Estimates for ideal, clean interfaces

Crystal  Functional  Remark  W_sep [J m⁻²]
Ti₃AlC(110) (Pm3̄m) grown on Sn(110) (I4₁/amd)  ML-r²SCAN+rVV10  -  3.68
MgAu(110) (Pm3̄m) grown on CoSi(110) (P2₁3)  ML-r²SCAN+rVV10  -  2.37
film of La(001) on TaN-terminated ε-Fe2N-type Ta₂N(1̄21̄1)  ML-r²SCAN+rVV10  this method has passed no lab check, and failed one on pairs that react  2.59
TaRu(101) (P4/mmm) grown on Ti₂O(0001) (P3̄m1)  ML-r²SCAN+rVV10  -  4.83
P4/nmm AcOBr(001) on Pm-3m KMgF3(100)  ML-r²SCAN+rVV10  -  0.25
film of Os(0001) on wolframite-type MgWO₄(010)  ML-r²SCAN+rVV10  this method failed a lab check: a work of adhesion's change between two substrates  1.03
TbAs(100) (Fm3̄m) grown on Rb₂Se(110) (Fm3̄m)  ML-r²SCAN+rVV10  this method failed a lab check: work of separation  0.56
YSi₂(103) (I4₁/amd) grown on NbIr(101) (P4/mmm)  ML-r²SCAN+rVV10  -  3.36
Cmcm InI(010) on P63/mmc BaNiO3(11-20)  ML-r²SCAN+rVV10  -  0.76
Pm-3m SrMg(110) on Fm-3m ScS(100)  ML-r²SCAN+rVV10  -  0.84
P42/mnm V8N(100) on Fm-3m SnF3(100)  ML-r²SCAN+rVV10  this method failed a lab check: work of separation  2.76
film of Pd(001) on FeB-type TiB(101)  ML-r²SCAN+rVV10  this method has passed no lab check, and failed one on pairs that react  4.51
NbP(001) (I4₁md) grown on LaNi₂(100) (Fd3̄m)  ML-r²SCAN+rVV10  -  3.35
HgCdO₂(111̄) (C2/m) grown on ScTaO₄(010) (P2/c)  ML-r²SCAN+rVV10  -  1.26
Th₃Sb₄(110) (I4̄3d) grown on AgI(110) (F4̄3m)  ML-r²SCAN+rVV10  -  1.05
Pnma LaYO3(100) on Fddd Ag2SeO4(011)  ML-r²SCAN+rVV10  -  1.33
BeTe(110) (F4̄3m) grown on ZnGeAs₂(101) (I4̄2d)  ML-r²SCAN+rVV10  -  0.58
Sn(100) (I4₁/amd) grown on CoAl₂O₄(111) (Fd3̄m)  ML-r²SCAN+rVV10  this method failed a lab check: work of separation  1.01
Ti₅Si₃(0001) (P6₃/mcm) grown on ZnS(0001)A (P6₃mc)  ML-r²SCAN+rVV10  this method failed a lab check: work of separation  2.55
ThRh₃(111) (Pm3̄m) grown on Ti₃Ge(101) (I4̄)  ML-r²SCAN+rVV10  -  4.07
P63/mmc Ti(0001) on C2/c PrNbO4(22-1)  ML-r²SCAN+rVV10  this method failed a lab check: work of separation  2.61
LiI(100) (Fm3̄m) grown on CuAlTe₂(001) (I4̄2d)  ML-r²SCAN+rVV10  -  0.19
F-43m InAs(110) on F-43m SiGe(110)  ML-r²SCAN+rVV10  -  1.43
Mo₂GaC(0001) (P6₃/mmc) grown on Ni₃Sn₄(201̄) (C2/m)  ML-r²SCAN+rVV10  -  3.67
Pm-3m ErMg(111) on Pnma SrCaSn(100)  ML-r²SCAN+rVV10  this method failed a lab check: work of separation  1.39
film of Rh(001) on ruthenium diboride-type RuB₂(110)  ML-r²SCAN+rVV10  this method has passed no lab check, and failed one on pairs that react  4.97
ThN(110) (Fm3̄m) grown on ZnO(112̄0) (P6₃mc)  ML-r²SCAN+rVV10  this method failed a lab check: work of separation  2.72
Fd-3m LiGa(110) on P63/mcm Y5Ge3(10-10)  ML-r²SCAN+rVV10  -  1.79
VNi₃(001) (I4/mmm) grown on Co(111) (Fm3̄m)  ML-r²SCAN+rVV10  -  5.43
Tm(101̄0) (P6₃/mmc) grown on PrHg(100) (Pm3̄m)  ML-r²SCAN+rVV10  -  2.17
TiB(001) (Pnma) grown on Mo₂GaC(0001) (P6₃/mmc)  ML-r²SCAN+rVV10  -  5.27
Ni₃Sn₄(001) (C2/m) grown on SiSe₂(110) (Ibam)  ML-r²SCAN+rVV10  this method failed a lab check: work of separation  0.41